Machine-learning estimates, not calculations

ML-predicted HSE06 run on wurtzite AlN, strontium atom occupying an aluminum site beside lithium on the aluminum site (remark: shallow levels aren't counted) finished: 0/-1 level, VBM-referenced = 1.72 eV
ML-HSE06 run on bixbyite In2O3, single Sn atom replacing In and La substituting for In side by side (remark: shallow levels aren't counted) finished: energy of the +2/+1 transition above the valence band top = 0.14 eV
estimated r2SCAN run on TiO2, +1 state of Co interstitial, anatase finished: migration energy = 0.85 eV
estimated HSE06 run on polar orthorhombic HfO2, nearest-neighbour pair of the La-on-Hf substitution and P occupying one O site finished: binding energy (positive if they attract) (between neutral defects) = 2.55 eV
ML-predicted HSE06 run on alpha-quartz GeO2 (P3121), 1NN complex of one Be atom in place of a host Ge atom with Mg on the Ge sublattice finished: equilibrium binding energy at mid-gap = 1.51 eV
surrogate HSE06 hybrid DFT run on 3C-silicon carbide (F-43m, cubic), vanadium substitutional on C next to the Si vacancy finished: binding energy E_b for neutral defects (positive means attraction) = 4.57 eV
ML-predicted r2SCAN run on ZrO2 (P21/c), As migration by the interstitial mechanism, monoclinic, charge +1 finished: energy barrier for diffusion (excluding formation) = 2.56 eV
estimated HSE06 run on β-Ga2O3, one Nb atom in place of a host Ga atom as a nearest neighbour of substitutional B on the Ga site finished: E_B (neutral) = 0.24 eV
ML-HSE06 run on wurtzite GaN, Ca at a site normally held by Ga as a nearest neighbour of the Ge_Ga substitutional defect (remark: shallow levels aren't counted) finished: +1/0 thermodynamic level below the CBM = 3.02 eV
estimated HSE06 run on Hf0.5Zr0.5O2 in hafnia's polar orthorhombic form, with Hf and Zr in alternate (001) planes, 1NN complex of a vacant Zr site with the B-on-Hf substitution (remark: shallow levels aren't counted) finished: ε(0/-1) referenced to the valence band edge = 1.27 eV
estimated HSE06 run on α-quartz SiO2, nearest-neighbor pair of interstitial H and Fe replacing a Si atom finished: stabilization energy of the pair in Fe_Si(-1) + H_i(+1) → Fe_Si–H_i(0) = 1.74 eV
ML-estimated HSE06 run on α-Al2O3, Na on Al's site next to S on O's site finished: binding energy (Fermi level at the valence band's top) = 4.36 eV
surrogate HSE06 run on zinc-blende GaAs, 1NN complex of a single Cd atom replacing Ga with Sn at a site normally held by Ga finished: complex binding energy with E_F at the valence band's top = 0.27 eV
ML-HSE06 run on bulk hexagonal BN, Sc_B substitution paired with a missing boron atom finished: binding energy when E_F lies at mid-gap = 2.24 eV
ML-predicted HSE06 run on diamond cubic Si, Te on Si's site next to interstitial Mn finished: association energy for Te_Si(0) + Mn_i(0) → Te_Si–Mn_i(0) = 0.8 eV